# ML estimates for materials that may not exist (not first-principles results)

We ran ML-r2SCAN meta-GGA on TiSr2N3 [P-1] (T = 300 K) and found that its lattice thermal conductivity κ_pure of isotopically pure material is 4 W m-1 K-1.
We ran ML-r2SCAN+U on Lu2NiTiO6 [R-3] (at 300 K) and found that its lattice thermal conductivity κ_pure of isotopically pure material is 4 W m-1 K-1.
When Mg3Ba30K7Sb21O12 [R-3m] (T = 300 K) is calculated with ML-r2SCAN meta-GGA, the lattice thermal conductivity κ_pure of isotopically pure material is 0.9 W m-1 K-1.
When ZrCrPO6 [P4_2nm] (T = 300 K) is calculated with ML-r2SCAN+U, the lattice thermal conductivity κ_pure of isotopically pure material is 10 W m-1 K-1.
When SrBe2As2 [P-3m1] is calculated with ML-r2SCAN meta-GGA, the average LTC at room temperature excluding isotope scattering, from r2SCAN Boltzmann transport calculations is 19 W m-1 K-1.
We ran ML-r2SCAN meta-GGA on Ag5Sc3Y2O10 [P2/m] and found that its average LTC at room temperature excluding isotope scattering, from r2SCAN Boltzmann transport calculations is 8 W m-1 K-1.
We ran ML-r2SCAN meta-GGA on Ga3Sr3P5 [Pmn2_1] and found that its average LTC at room temperature excluding isotope scattering, from r2SCAN Boltzmann transport calculations is 2.4 W m-1 K-1.
We ran ML-r2SCAN meta-GGA on K2C2 [I41/acd] and found that its average LTC at room temperature excluding isotope scattering, from r2SCAN Boltzmann transport calculations is 2.3 W m-1 K-1.
We ran ML-r2SCAN+rVV10 on Bi2TeSe5 [Pmm2] (at 300 K) and found that its lattice thermal conductivity κ_pure of isotopically pure material is 1.1 W m-1 K-1.
We ran ML-r2SCAN meta-GGA on Ca2Si2BiAs3 [C2] and found that its average LTC at room temperature excluding isotope scattering, from r2SCAN Boltzmann transport calculations is 1.1 W m-1 K-1.
We ran ML-r2SCAN+rVV10 on Be12Sb4O21 [Imm2] and found that its average LTC at room temperature excluding isotope scattering, from r2SCAN Boltzmann transport calculations is 18 W m-1 K-1.
When WO8As2 [Cc] (T = 300 K) is calculated with ML-r2SCAN+rVV10, the lattice thermal conductivity κ_pure of isotopically pure material is 4 W m-1 K-1.
We ran ML-r2SCAN+U on La2ZnNiO6 [R-3] (at 300 K) and found that its lattice thermal conductivity κ_pure of isotopically pure material is 2.2 W m-1 K-1.
We ran ML-r2SCAN+rVV10 on C6H3ClN2O4 [P212121] and found that its average LTC at room temperature excluding isotope scattering, from r2SCAN Boltzmann transport calculations is 1.3 W m-1 K-1.
We ran ML-r2SCAN+rVV10 on AlBa3AsS7 [Pnma] (T = 300 K) and found that its lattice thermal conductivity κ_pure of isotopically pure material is 0.7 W m-1 K-1.
When SrGd8IrO16 [P63/m] (at 300 K) is calculated with ML-r2SCAN meta-GGA, the lattice thermal conductivity κ_pure of isotopically pure material is 3.1 W m-1 K-1.
We ran ML-r2SCAN+rVV10 on CrKGeSe5S4 [P-3m1] (T = 300 K) and found that its lattice thermal conductivity κ_pure of isotopically pure material is 1.0 W m-1 K-1.
When Li3OBr [Pm-3m] is calculated with ML-r2SCAN meta-GGA, the average LTC at room temperature excluding isotope scattering, from r2SCAN Boltzmann transport calculations is 5 W m-1 K-1.
When Al2CaBa2O6 [P-1] is calculated with ML-r2SCAN meta-GGA, the average LTC at room temperature excluding isotope scattering, from r2SCAN Boltzmann transport calculations is 2.3 W m-1 K-1.
We ran ML-r2SCAN+rVV10 on NbAg3Te4 [P-43m] (temperature: 300) and found that its average LTC at room temperature excluding isotope scattering, from r2SCAN Boltzmann transport calculations is 2.4 W m-1 K-1.
We ran ML-r2SCAN meta-GGA on BiIn4Y3O12 [P1] (T = 300 K) and found that its lattice thermal conductivity κ_pure of isotopically pure material is 3 W m-1 K-1.
When NbZnSe3F [C2/m] (T = 300 K) is calculated with ML-r2SCAN meta-GGA, the lattice thermal conductivity κ_pure of isotopically pure material is 4 W m-1 K-1.
When SnSrS2 [Pm] (T = 300 K) is calculated with ML-r2SCAN+rVV10, the lattice thermal conductivity κ_pure of isotopically pure material is 2.9 W m-1 K-1.
When La2YAgS5 [P321] is calculated with ML-r2SCAN meta-GGA, the average LTC at room temperature excluding isotope scattering, from r2SCAN Boltzmann transport calculations is 1.0 W m-1 K-1.